# Estimates from a network trained on simulations for known or invented materials (not calculations)

Within ML-r2SCAN with HSE06 band edges, Co on Zn's site in BaZnAsF (space group P4/nmm) (remark: further charges may be stable) is found to have a trap level Et − Ev (0/−) of 0.76 eV.
Within ML-DD-RSH-CAM, an O-for-As substitution (O_{As}) in monoclinic zinc diarsenide (space group P21/c) (remark: further charges may be stable) is found to have a trap level Et − Ev (0/−) of 0.40 eV.
Within ML-DD-RSH-CAM, a Pm-for-Li substitution (Pm_{Li}) in orthorhombic Li6NBr3 (space group Ibca) (remark: further charges may be stable; 4f levels left out) is found to have a trap level Et − Ev (0/−) of 4.46 eV.
Within ML-HSE06, an Ag vacancy (V_{Ag}) in monoclinic Ag2Al2Se3S (space group C2) (remark: further charges may be stable) is found to have a trap level Et − Ev (0/−) of 0.14 eV.
A N-for-S substitution (N_{S}) in triclinic Ba2CaS6 (space group P-1) was studied in ML-DD-RSH-CAM (remark: further charges may be stable), where its trap level Et − Ev (0/−) equals 2.29 eV.
Within ML-r2SCAN+rVV10 with HSE06 band edges, interstitial Se in TlHgSe (space group C2/m) (remark: further charges may be stable) is found to have a trap level Et − Ev (0/−) of 0.72 eV.
Within ML-HSE06, a C-for-P substitution (C_{P}) in cubic ordered Ga0.75Al0.25P (space group P-43m) (remark: further charges may be stable) is found to have a trap level Et − Ev (0/−) of 0.05 eV.
Mn on Zn's site in BiMgZnInO6 (space group Pna21) was studied in ML-r2SCAN with HSE06 band edges (remark: further charges may be stable), where its trap level Et − Ev (0/−) equals 2.66 eV.
Within ML-r2SCAN with HSE06 band edges, Mg on Al's site in Ga3AlO6 (space group P-1) (remark: further charges may be stable) is found to have a trap level Et − Ev (0/−) of 1.24 eV.
A Co-for-Zn substitution (Co_{Zn}) in monoclinic Cd2ZnTe3 (space group Cc) was studied in ML-r2SCAN+rVV10 with HSE06 band edges (remark: further charges may be stable), where its trap level Et − Ev (0/−) equals 1.51 eV.
Within ML-HSE06, N on S's site in ZrAs2S6 (space group P42/m) (remark: further charges may be stable) is found to have a trap level Et − Ev (0/−) of 0.75 eV.
A Se vacancy (V_{Se}) in tetragonal AgAlSnSe4 (space group I-4) was studied in ML-DD-RSH-CAM (remark: further charges may be stable), where its trap level Et − Ev (0/−) equals 2.05 eV.
C on O's site in Ra3Te2O9 (space group P63/mmc) was studied in ML-r2SCAN with HSE06 band edges (remark: further charges may be stable), where its trap level Et − Ev (0/−) equals 3.34 eV.
A C-for-As substitution (C_{As}) in tetragonal ordered In0.5Al0.5As (space group P-4m2) was studied in ML-r2SCAN+rVV10 with HSE06 band edges (remark: further charges may be stable), where its trap level Et − Ev (0/−) equals 0.03 eV.
An Ag vacancy (V_{Ag}) in rhombohedral TlAgBi2SnS5 (space group R3m) was studied in ML-HSE06 (remark: further charges may be stable), where its trap level Et − Ev (0/−) equals 0.01 eV.
Within ML-DD-RSH-CAM, a Li-for-Gd substitution (Li_{Gd}) in triclinic Gd7LuIn4Ga4O24 (space group P-1) (remark: further charges may be stable) is found to have a trap level Et − Ev (0/−) of 1.71 eV.
Lu vacancy in Rb8Sr6Lu6SnTe7O42 (space group R-3) was studied in ML-r2SCAN with HSE06 band edges (remark: further charges may be stable), where its trap level Et − Ev (0/−) equals 1.30 eV.
Y on V's site in YV6S8 (space group P21/c) was studied in ML-r2SCAN+rVV10 with HSE06 band edges (remark: further charges may be stable), where its trap level Et − Ev (0/−) equals 1.29 eV.
Within ML-DD-RSH-CAM, a N-for-O substitution (N_{O}) in NASICON-type RbSn2(PO4)3 (remark: further charges may be stable) is found to have a trap level Et − Ev (0/−) of 5.07 eV.
Within ML-DD-RSH-CAM, an Ag vacancy (V_{Ag}) in wurtz-stannite Ag2CdSnS4 (remark: further charges may be stable) is found to have a trap level Et − Ev (0/−) of 0.11 eV.
Within ML-r2SCAN with HSE06 band edges, the O self-interstitial (O_{i}) in triclinic CaY2Si3O10 (space group P-1) (remark: further charges may be stable) is found to have a trap level Et − Ev (0/−) of 2.74 eV.
Within ML-HSE06, O on As's site in Be2GeSiAs4 (space group I-4) (remark: further charges may be stable) is found to have a trap level Et − Ev (0/−) of 0.67 eV.
Within ML-HSE06, an In-for-Y substitution (In_{Y}) in cubic yttrium pyrogermanate (space group Fd-3m) (remark: further charges may be stable) is found to have a trap level Et − Ev (0/−) of 4.38 eV.
A N-for-Te substitution (N_{Te}) in cubic lead telluride (space group Fm-3m) was studied in ML-r2SCAN+rVV10 with HSE06 band edges (remark: further charges may be stable), where its trap level Et − Ev (0/−) equals 0.00 eV.
An Al vacancy (V_{Al}) in rhombohedral ZnAlPTe (space group R3m) was studied in ML-r2SCAN with HSE06 band edges (remark: further charges may be stable), where its trap level Et − Ev (0/−) equals 0.45 eV.
A Cd-on-Si antisite defect (Cd_{Si}) in tetragonal Ag2CdSiS4 (space group I-4) was studied in ML-HSE06 (remark: further charges may be stable), where its trap level Et − Ev (0/−) equals 0.57 eV.
Within ML-HSE06, the O self-interstitial (O_{i}) in monoclinic Ca2Ge3O8 (space group C2/m) (remark: further charges may be stable) is found to have a trap level Et − Ev (0/−) of 3.31 eV.
Within ML-r2SCAN+rVV10 with HSE06 band edges, a P-for-S substitution (P_{S}) in tetragonal SrAu2S2 (space group I41/amd) (remark: further charges may be stable) is found to have a trap level Et − Ev (0/−) of 0.95 eV.
Ni on Te's site in Cd3TeSe2 (space group Cc) was studied in ML-r2SCAN+rVV10 with HSE06 band edges (remark: further charges may be stable), where its trap level Et − Ev (0/−) equals 1.06 eV.
Within ML-r2SCAN+rVV10 with HSE06 band edges, a Ga-on-Al antisite defect (Ga_{Al}) in orthorhombic Ba2GaAlTe5 (space group Cmc21) (remark: further charges may be stable) is found to have a trap level Et − Ev (0/−) of 1.35 eV.
An O vacancy (V_{O}) in tetragonal BaSr2AlO4F (space group I4/mcm) was studied in ML-r2SCAN with HSE06 band edges (remark: further charges may be stable), where its trap level Et − Ev (0/−) equals 6.00 eV.
Li on Ca's site in CaSnO3 (space group C2/m) was studied in ML-r2SCAN with HSE06 band edges (remark: further charges may be stable), where its trap level Et − Ev (0/−) equals 1.37 eV.